Learned estimates of DFT results for known or invented materials (not simulated directly)

Crystal & Symmetry & Case & Method & Remark & Result \\
\hline
tetragonal KCu₂Se₄ & I4/mmm, no. 139 & (116) surface plane & ML-r2SCAN & - & adsorption energy of H by r2SCAN -0.02 eV \\
cubic Mn₂Nb₃V₃ & Fm-3m, no. 225 & - & ML-r2SCAN & - & formation energy -0.01 eV per atom \\
Cmcm Sr2Ta2O7(010) on Fd-3m MgAl2O4(110) & - & - & ML-r²SCAN+rVV10 with HSE06 band edges & - & valence offset (film less substrate) -0.64 eV \\
Ca2Hf7O16 & R-3 & F on O's site, in the growth that favours it most & ML-r²SCAN with HSE06 band edges & further charges may be stable & formation energy with Fermi level in mid gap -1.12 eV \\